Approximate values from a learned model for real and hypothetical materials

ML-r2SCAN+D3 run on glassy Si19Ge7Sb12Te32S30 (remark: a learned potential made the glass) finished: estimated bandgap without tail states = 1.59 eV
ML-HSE06 run on amorphous Al45Ti35Si20 oxide (remark: a learned potential made the glass) finished: estimated band gap (tail states included) = 4.34 eV
ML-HSE06 run on amorphous Si50La43Y7 oxide (remark: a learned potential made the glass) finished: estimated band gap (tail states included) = 5.73 eV
ML-HSE06 run on glassy Si0.76Ta0.24O1.266N0.569 (remark: a learned potential made the glass) finished: estimated band gap (tail states included) = 3.34 eV
ML-HSE06 run on glassy Si0.71Y0.24Al0.05O1.641N0.143 (remark: a learned potential made the glass) finished: estimated band gap (tail states included) = 5.14 eV
ML-HSE06 run on glassy Si10Se78Te12 (remark: a learned potential made the glass) finished: estimated bandgap without tail states = 2.02 eV
ML-HSE06 run on glassy Si0.65Al0.35O1.491N0.223 (remark: a learned potential made the glass) finished: estimated band gap (tail states included) = 4.98 eV
ML-HSE06 run on glassy Si0.73Ta0.14Al0.13O1.066N0.626 (remark: a learned potential made the glass) finished: estimated band gap (tail states included) = 3.52 eV
ML-HSE06 run on glassy 69.2Al2O3-17.8Ta2O5-13.1SiO2 (mol%) (remark: a learned potential made the glass) finished: estimated band gap (tail states included) = 5.12 eV
ML-r²SCAN run on amorphous Al50Si40Ta10 oxynitride with 40% N (remark: a learned potential made the glass) finished: estimated band gap (tail states included) = 2.86 eV
ML-r²SCAN run on glassy Si0.58Ta0.24Sr0.18O1.137N0.535 (remark: a learned potential made the glass) finished: estimated band gap (tail states included) = 2.72 eV
ML-r2SCAN+D3 run on glassy Ge33Sb29Sc7Se31 (remark: a learned potential made the glass) finished: estimated bandgap without tail states = 1.21 eV